Machine-learning estimates, not calculations

tetragonal CuAu(110) grown on cubic Ca(100)
functional: ML-r2SCAN+rVV10
separation work: 2.33 J/m2

La(111) on HfSi2(101) (C49 structure)
functional: ML-r2SCAN+rVV10
remark: this method has passed no lab check, and failed one on pairs that react
ideal work of separation (W$_{sep}$): 2.7 J/m2